Estimates, from a fitted model

Columns: ML-estimated highest zone-center phonon frequency [cm⁻¹]; ML-estimated Debye temperature θ_D [kelvin]; ML-estimated volume per atom [Å³]
K6Mg3P4 = 340, 288, 29
Sn3BiClO5 = 650, 251, 17.6
CaBa2S10W3 = 470, 222, 24
H5SeN = 3000, 266, 11.4
R-3m MoPdO2 = 710, 386, 11.9
Na3BeF5 = 810, 420, 12.1
AlBr7S = 470, 119, 34
tetragonal LaAlSb (I41md) = 320, 289, 27
Dy2Sn2S7 = 350, 292, 22
CaIr0.27Pt0.73O3 = 670, 372, 11.5
SnSiS = 410, 287, 22
Ba2ZnSeO6 = 740, 374, 13.5